# Output of a DFT surrogate for materials that may not exist (not first-principles results)

formula, theory, remark, estimated optical band gap Eg from the Tauc plot [eV]
"melt-quenched amorphous SiAlOxNy (Si:Al = 53:47, O:N = 83:17)", ML-r2SCAN with HSE06's shift, a learned potential made the glass; this method failed a lab check, 5.76
"melt-quenched amorphous SiBaOxNy (Si:Ba = 59:41, O:N = 67:33)", ML-r2SCAN with HSE06's shift, a learned potential made the glass; this method failed a lab check, 4.38
melt-quenched amorphous In0.6Si0.24W0.16O1.86, ML-r2SCAN with HSE06's shift, a learned potential made the glass; this method failed a lab check, 3.74
melt-quenched amorphous Nb0.33Ga0.16Si0.15S0.36, ML-r2SCAN with HSE06's shift, a learned potential made the glass; this method failed a lab check, 2.08
"melt-quenched amorphous HfSiOxNy (Hf:Si = 60:40, O:N = 86:14)", ML-r2SCAN with HSE06's shift, a learned potential made the glass; this method failed a lab check, 4.66
melt-quenched amorphous Se0.86S0.14, ML-r2SCAN with HSE06's shift, a learned potential made the glass; this method failed a lab check, 1.54
"melt-quenched amorphous HfSiOxNy (Hf:Si = 62:38, O:N = 48:52)", ML-r2SCAN with HSE06's shift, a learned potential made the glass; this method failed a lab check, 3.65
melt-quenched amorphous La0.45Hf0.35Al0.2O1.675, ML-r2SCAN with HSE06's shift, a learned potential made the glass; this method failed a lab check, 5.53
melt-quenched amorphous Al0.43Mg0.32Sc0.25O1.34, ML-r2SCAN with HSE06's shift, a learned potential made the glass; this method failed a lab check, 5.60
amorphous Sn51Hf28In21 oxide, ML-r2SCAN with HSE06's shift, a learned potential made the glass; this method failed a lab check, 2.99
"amorphous Zn–Si–B–Zr–O (12.5 at.% Zn, 10.6 at.% Si, 10.2 at.% B, 5.9 at.% Zr and 60.8 at.% O)", ML-r2SCAN with HSE06's shift, a learned potential made the glass; this method failed a lab check, 5.34
amorphous Sb48Ti31Sr21 oxide, ML-r2SCAN with HSE06's shift, a learned potential made the glass; this method failed a lab check, 3.98
melt-quenched amorphous Ge0.2As0.19Se0.61, ML-r2SCAN with HSE06's shift, a learned potential made the glass; this method failed a lab check, 1.64
amorphous Nb86Ni14 oxide, ML-r2SCAN with HSE06's shift, a learned potential made the glass; this method failed a lab check, 4.10
melt-quenched amorphous K0.8Ti0.14Al0.06O0.77, ML-r2SCAN with HSE06's shift, a learned potential made the glass; this method failed a lab check, 3.62
melt-quenched amorphous Al0.43Ga0.3Te0.22Se0.05, ML-r2SCAN with HSE06's shift, a learned potential made the glass; this method failed a lab check, 1.26